Machine-learning estimates, not calculations

beta-Si3N4, Sc_Si substitutional defect and a single Mg atom replacing Si side by side; surrogate HSE06 (remark: shallow levels aren't counted); transition level above valence band (+1/0): 0.29 eV
2H-WS2, Hf on W's site next to interstitial H; ML-estimated HSE06 (remark: shallow levels aren't counted); 0/-1 level, VBM-referenced: 0.06 eV
4H-SiC, Mg_Si bound to a nearest-neighbour Si vacancy carrying total charge +2; ML-r2SCAN; hopping barrier for long-range diffusion: 4.78 eV
zircon-type HfSiO4, hafnium vacancy paired with a chlorine interstitial; ML-estimated HSE06 (remark: shallow levels aren't counted); thermodynamic charge transition level (-1/-2) from the valence band: 2.11 eV
ZnTe (F-43m), migration of interstitial Ge, zinc-blende, charge -2; surrogate HSE06; diffusion barrier: 0.85 eV
HfZrO4 (Pc), nearest-neighbour configuration of La on the Zr sublattice and the Ag_Zr substitutional defect, an ordered alloy; ML-estimated HSE06; binding energy (positive if they attract) (between neutral defects): 0.91 eV
zinc-blende GaP, -1 state of diffusing Sb interstitials; estimated r2SCAN; migration barrier: 0.88 eV
GaAs (F-43m), interstitial C atom carrying total charge -2, zinc-blende; surrogate HSE06; migration barrier: 1.28 eV
wurtzite AlN (P63mc), Sc on Al's site next to W on Al's site; ML-estimated HSE06 (remark: shallow levels aren't counted); transition level above valence band (0/-1): 4.74 eV
zinc-blende SiGe (F-43m), Se on Ge's site next to interstitial O, an ordered alloy; ML-predicted HSE06; association energy for Se_Ge(0) + O_i(0) → Se_Ge–O_i(0): 0.41 eV
InGaZnO4 (P2/m), Nb on In's site next to interstitial Co, an ordered alloy; ML-predicted HSE06; reaction energy gain for Nb_In(+2) + Co_i(+1) + e⁻ → Nb_In–Co_i(+2): -0.59 eV
rutile SnO2 (P42/mnm), Sr at a site normally held by Sn in the first coordination shell of one Mn atom in an interstitial position; surrogate HSE06; binding energy of the complex formed via Sr_Sn(-2) + Mn_i(+3) → Sr_Sn–Mn_i(+1): 3.29 eV
GeO2 (P42/mnm), +2 state of interstitial Ca, rutile; ML-predicted r2SCAN; hopping barrier for long-range diffusion: 0.41 eV
cubic ZnS, Ag_Zn-C_S complex; ML-estimated HSE06; association energy for Ag_Zn(-1) + C_S(0) → Ag_Zn–C_S(-1): 0.59 eV
HfO2 (Pca21), Li on Hf's site next to interstitial O; ML-estimated HSE06; pair binding energy for a Fermi level at mid-gap: -0.27 eV
alpha-quartz SiO2, one Li atom in place of a host Si atom with the H interstitial as its nearest neighbour; surrogate HSE06; pair binding energy for a Fermi level at the valence band's top: 0.8 eV
ZrSiO4 (I41/amd), migration of interstitial calcium, zircon-type, charge +2; ML-predicted r2SCAN; migration energy: 0.32 eV
monoclinic ZrO2, Re interstitial in charge state +2; surrogate HSE06; migration barrier: 3.05 eV
C-type Sc2O3, Ga at a site normally held by Sc adjacent to one K atom in an interstitial position; ML-predicted HSE06; binding energy in the neutral charge state: 0.9 eV
α-Al2O3, nearest-neighbour configuration of substitutional Ta on the Al site and the H interstitial; ML-HSE06 (remark: shallow levels aren't counted); thermodynamic +3/+1 level above the valence band: 3.77 eV
wurtzite GaN, Sn on Ga's site next to interstitial O; ML-predicted HSE06 (remark: shallow levels aren't counted); ε(+1/-1) referenced to the valence band edge: 2.06 eV
CuAu-I ordered InGaAs2, substitutional Zn on the Ga sublattice beside a Ba_Ga substitution, an ordered alloy; ML-HSE06 (remark: shallow levels aren't counted); thermodynamic 0/-1 level above the valence band: 0.44 eV
anatase TiO2, complex of magnesium in place of one titanium atom and an extra, interstitial iron atom; ML-predicted HSE06; binding energy for Mg_Ti(-2) + Fe_i(+2) → Mg_Ti–Fe_i(0): 0.69 eV
wurtzite ZnO, O_i defect and the Cr interstitial on neighbouring sites; estimated HSE06; complex binding energy, Cr_i(+3) + O_i(0) → Cr_i–O_i(+3): 0.51 eV
bulk 2H-MoS2, La-on-Mo substitution immediately neighbouring one Re atom in place of a host Mo atom; ML-predicted HSE06 (remark: shallow levels aren't counted); ε(0/-1) above the valence band maximum: 1.42 eV
silicon, 1NN complex of a single Co interstitial with As occupying one Si site; ML-HSE06; binding energy with pair and constituents neutral: 0.22 eV
bcc Ta, Y_Ta + V_Ta complex; ML-predicted r2SCAN; migration enthalpy: 1.05 eV
In2O3 (Ia-3), C on the O site paired with a O vacancy, q = 0, bixbyite; ML-r2SCAN; energy barrier for diffusion (excluding formation): 1.93 eV
h-BN, Br in place of one N atom next to S on the N site; ML-HSE06; defect-pair binding energy for Br_N(+2) + S_N(+1) → Br_N–S_N(+3): -1.69 eV
orthorhombic Si2N2O, Ti interstitial with charge +1; surrogate r2SCAN; migration barrier: 0.75 eV
Y2O3 (Ia-3), Lu interstitial in the +1 charge state, bixbyite; surrogate HSE06; long-range migration barrier: 1.76 eV
fluorite cerium dioxide, vanadium in an interstitial position paired with F in an interstitial position; surrogate HSE06 (remark: shallow levels aren't counted); (-/2-) level relative to the valence band maximum: 3.48 eV